Estimated by a model fitted to DFT

Formula; Method; Work of separation W_sep [J m-2]
orthorhombic SiS2(110) grown on rhombohedral BaTiO3(11-20); ML-estimated r²SCAN+rVV10; 0.33
inverse perovskite K3AuO(110) grown on pyrochlore Gd2Ti2O7(110); ML-estimated r²SCAN+rVV10; 1.24